Surrogate-model predictions

Interstitial H and one S atom in place of a host O atom on neighbouring sites in HfO2 (space group Pca21) was studied in surrogate HSE06, where its defect-pair binding energy for S_O(0) + H_i(+1) → S_O–H_i(+1) equals 0.3 eV. Within ML-predicted HSE06, the complex formed by the Zn vacancy and the vanadium interstitial in monoclinic ZnGaInO4 (space group P2/m) (atomically ordered alloy) is found to have a binding energy (energy cost of separating the pair) for V(Zn)^{-1} + vanadium(i)^{+3} -> (V(Zn)-vanadium(i))^{+2} of 3.71 eV. The Ag_Al-Hf_La pair in rhombohedral LaAlO3 was studied in ML-estimated HSE06, where its binding energy (positive if they attract) (Ag_Al(+1) + Hf_La(+1) → Ag_Al–Hf_La(+2)) equals 0.36 eV. Within ML-estimated HSE06, K on B's site next to Sn on B's site in c-BN is found to have a binding energy, neutral complex from neutral partners of 4.73 eV. Within ML-HSE06, the Cd_B-H_i pair in zinc-blende BAs is found to have a binding energy, neutral complex from neutral partners of 1.48 eV. Within estimated HSE06, the nearest-neighbour configuration of the Si_Al substitutional defect and interstitial C in w-AlN is found to have a binding energy (positive if they attract) (Si_Al(+1) + C_i(-2) → Si_Al–C_i(-1)) of 1.85 eV. A complex of Y at a Be site and a C_i interstitial in wurtzite BeO was studied in ML-HSE06, where its stabilization energy of the pair in Y_Be(+1) + C_i(+2) → Y_Be–C_i(+3) equals -1 eV. A nearest-neighbor pair of nitrogen in place of one silicon atom and substitutional hafnium on the germanium sublattice in SiGe, ordered as zinc blende (the real alloy is random) was studied in ML-HSE06, where its neutral complex dissociation energy equals 1.02 eV. A S_O substitution beside hafnium in place of one silicon atom in low quartz (SiO2) was studied in ML-estimated HSE06, where its defect-pair binding energy for Hf_Si(0) + S_O(0) → Hf_Si–S_O(0) equals 0.08 eV. Be on the Ga site next to Re at a Ga site in wurtzite GaN was studied in ML-predicted HSE06, where its charge-conserving binding energy for Be_Ga(-1) + Re_Ga(+1) → Be_Ga–Re_Ga(0) equals 0.62 eV. The first-neighbour pair formed by N at an interstitial site and Zn occupying one C site in 4H-SiC (space group P63mc) was studied in ML-HSE06, where its binding energy (positive if they attract) (Zn_C(-2) + N_i(0) → Zn_C–N_i(-2)) equals 0.3 eV. Within surrogate HSE06, an interstitial Ge atom directly beside the Li_i defect in rutile GeO2 (space group P42/mnm) is found to have a fixed-charge binding energy (q = +5) of -1 eV. A nearest-neighbor pair of Lu on the In site and Ca replacing an In atom in zinc-blende InP (space group F-43m) was studied in ML-HSE06, where its binding energy (positive if they attract) (between neutral defects) equals -0.03 eV. Within ML-predicted HSE06, the Re_Ti-Y_Ti complex in anatase TiO2 is found to have an equilibrium binding energy at the conduction band's bottom of 0.06 eV. The Fe_In-F_i complex in bixbyite In2O3 was studied in ML-HSE06, where its neutral-state association energy equals 0.29 eV. Within estimated HSE06, La on Hf's site next to Li on Hf's site in HfZrO4 (space group Pc) (an ordered alloy) is found to have a binding energy (attraction positive) for La_Hf(0) + Li_Hf(0) → La_Hf–Li_Hf(0) of 1.37 eV.